* Li2BeZnAs2 (I-42d), Ag on Li's site: ML-HSE06 (remark: further charges may be stable) transition level below conduction band (0/-1) 0.1 eV
* rhombohedral ordered ZnSe0.5S0.5 (R3m), Li-for-Zn substitution (LiZn): ML-HSE06 (remark: further charges may be stable) transition level below conduction band (0/-1) 2.5 eV
* trigonal Cu2BaGeS4 (P3121), Sb-for-Ge substitution (SbGe): ML-r2SCAN with HSE06 band edges (remark: further charges may be stable) transition level below conduction band (0/-1) 0.9 eV
* tetragonal ordered GaSb0.5As0.5 (P-4m2), Zr-for-Sb substitution (ZrSb): ML-r2SCAN+rVV10 with HSE06 band edges (remark: further charges may be stable) transition level below conduction band (0/-1) 0.4 eV
* hexagonal AlN (P63mc), N self-interstitial (N_i): ML-HSE06 (remark: further charges may be stable) transition level below conduction band (0/-1) 2.6 eV
* orthorhombic NaTlS (Pnma), Na self-interstitial (Na_i): ML-r2SCAN+rVV10 with HSE06 band edges (remark: further charges may be stable) transition level below conduction band (0/-1) 0.0 eV
* tetragonal GaHg2AgSe4 (I-42m), vacancy on the Ag sublattice (VAg): ML-r2SCAN+rVV10 with HSE06 band edges (remark: further charges may be stable) transition level below conduction band (0/-1) 0.5 eV
* orthorhombic Be2MgS3 (Imm2), S on the Be site (SBe): ML-HSE06 (remark: further charges may be stable) transition level below conduction band (0/-1) 1.8 eV
* triclinic V3InSr2O11 (P-1), vanadium on the In site: ML-HSE06 (remark: further charges may be stable) transition level below conduction band (0/-1) 1.0 eV
* Bi2MgSe4 (R-3m), Sn on Bi's site: ML-HSE06 (remark: further charges may be stable) transition level below conduction band (0/-1) 0.8 eV
* orthorhombic MgSe2O5 (Pbcn), N-for-O substitution (NO): ML-HSE06 (remark: further charges may be stable) transition level below conduction band (0/-1) 3.1 eV
* Cu2MgSnS4 (I-42m), V on Sn's site: ML-r2SCAN with HSE06 band edges (remark: further charges may be stable) transition level below conduction band (0/-1) 0.7 eV
* monoclinic IrSbP (P21/c), Si-for-P substitution (SiP): ML-r2SCAN with HSE06 band edges (remark: further charges may be stable) transition level below conduction band (0/-1) 1.4 eV
* orthorhombic SrRa2O3 (Immm), Mn-for-O substitution (MnO): ML-r2SCAN with HSE06 band edges (remark: further charges may be stable) transition level below conduction band (0/-1) 0.5 eV
* rhombohedral ordered AlAs0.5P0.5 (R3m), P self-interstitial (P_i): ML-HSE06 (remark: further charges may be stable) transition level below conduction band (0/-1) 0.8 eV
* orthorhombic VCu2KSe4 (Ama2), Se self-interstitial (Se_i): ML-r2SCAN+rVV10 with HSE06 band edges (remark: further charges may be stable) transition level below conduction band (0/-1) 0.4 eV
* orthorhombic ordered CdTe0.75S0.25 (Pmm2), C-for-S substitution (CS): ML-HSE06 (remark: further charges may be stable) transition level below conduction band (0/-1) 0.8 eV
* cubic Fe2ZnO4 (Fd-3m), vanadium-for-Fe substitution: ML-r2SCAN with HSE06 band edges (remark: further charges may be stable) transition level below conduction band (0/-1) 0.4 eV
* monoclinic Be2Si2As3P (C2), Sb-for-Be substitution (SbBe): ML-DD-RSH-CAM (remark: further charges may be stable) transition level below conduction band (0/-1) 0.0 eV
* orthorhombic CdGeAsP (I212121), Li-for-Cd substitution (LiCd): ML-HSE06 (remark: further charges may be stable) transition level below conduction band (0/-1) 1.1 eV
* rhombohedral MoSeO (R3m), vacancy on the O sublattice (VO): ML-r2SCAN+rVV10 with HSE06 band edges (remark: further charges may be stable) transition level below conduction band (0/-1) 0.5 eV
* rhombohedral LaSrAsSe (R3m), N-for-Se substitution (NSe): ML-HSE06 (remark: further charges may be stable) transition level below conduction band (0/-1) 1.3 eV
* cubic ordered Mg0.25Cd0.75O (P-43m), Li-for-Mg substitution (LiMg): ML-DD-RSH-CAM (remark: further charges may be stable) transition level below conduction band (0/-1) 1.4 eV
* Cd2TeS (I-42d), Li on Cd's site: ML-r2SCAN with HSE06 band edges (remark: further charges may be stable) transition level below conduction band (0/-1) 1.5 eV